ML-r2SCAN+rVV10 predicts that AgCd2GaSe4(102) surface in I-42m has an ionization potential of 5.82 eV.